Approximate values from a learned model for possibly hypothetical materials (not first-principles results):

Q: What does ML-r2SCAN give for Al2CuMnO4 in Amm2, No. 38?
A: The electron effective mass m* is 0.62 m₀.

Q: What does ML-r2SCAN+rVV10 give for KAl2GeAs in P3m1, No. 156?
A: The electron effective mass m* is 0.31 m₀.

Q: What does ML-r2SCAN+rVV10 give for Ag2AsPSe4 in P1, No. 1?
A: The electron effective mass m* is 0.75 m₀.

Q: What does ML-r2SCAN+rVV10 give for Na2Sr3ThSi2S8 in P-1, No. 2?
A: The electron effective mass m* is 1.01 m₀.

Q: What does ML-r2SCAN+rVV10 give for C26H32N10NiSe2 in P-1, No. 2?
A: The electron effective mass m* is 10.7 m₀.

Q: What does ML-r2SCAN give for La3VIn2As6O19 in P-1, No. 2?
A: The electron effective mass m* is 21.2 m₀.

Q: What does ML-r2SCAN+rVV10 give for AgH21C17N8 in C2/m, No. 12?
A: The electron effective mass m* is 3.6 m₀.

Task: estimate the ML-r2SCAN result for KLiS2O7 in P-1, No. 2.
Answer: electron effective mass m* 0.63 m₀

Q: What does ML-r2SCAN+rVV10 give for Pb2AuAsO6 in P-1, No. 2?
A: The electron effective mass m* is 1.05 m₀.

Q: What does ML-r2SCAN+rVV10 give for TlYCuCl6 in C2, No. 5?
A: The electron effective mass m* is 16.0 m₀.

Task: estimate the ML-r2SCAN result for Ra2CuWO6 in I4/mmm.
Answer: electron effective mass m* 4.1 m₀

Task: estimate the ML-r2SCAN+rVV10 result for O3GeTe3 in P21/c, No. 14.
Answer: electron effective mass m* 0.54 m₀

Task: estimate the ML-r2SCAN+U+rVV10 result for RbCuCl3 in C2/c.
Answer: electron effective mass m* 14.3 m₀

Q: What does ML-r2SCAN+rVV10 give for C26H34N2O4S4 in P-1, No. 2?
A: The electron effective mass m* is 5.4 m₀.

Task: estimate the ML-r2SCAN result for Ba5Gd3Re3O15F10 in Pmma, No. 51.
Answer: electron effective mass m* 10.1 m₀

Q: What does ML-r2SCAN give for La2Mg3N4 in P21/c, No. 14?
A: The electron effective mass m* is 0.88 m₀.

Task: estimate the ML-r2SCAN+rVV10 result for Ba2SmMgN3 in P21/m, No. 11.
Answer: electron effective mass m* 0.54 m₀

Task: estimate the ML-r2SCAN+rVV10 result for CsAuTe in Cmcm, No. 63.
Answer: electron effective mass m* 0.40 m₀

Q: What does ML-r2SCAN give for CaSr7Si8O24 in P1, No. 1?
A: The electron effective mass m* is 0.50 m₀.

Task: estimate the ML-r2SCAN, without spin-orbit coupling, over all directions result for MgCd3Os3Se10 in P2/m, No. 10.
Answer: electron effective mass m* 1.30 m₀

Q: What does ML-HSE06 with spin-orbit coupling where it matters, over all directions give for KLiZn3O4 in Cm, No. 8?
A: The electron effective mass m* is 0.34 m₀.

Q: What does ML-r2SCAN+rVV10 give for Mg3Al2S6 in R3, No. 146?
A: The electron effective mass m* is 0.34 m₀.

Q: What does ML-r2SCAN+U give for FeTiPaO6 in P-31c, No. 163?
A: The electron effective mass m* is 10.5 m₀.

Task: estimate the ML-r2SCAN+U result for Mg2MnHfO6 in R3.
Answer: electron effective mass m* 2.37 m₀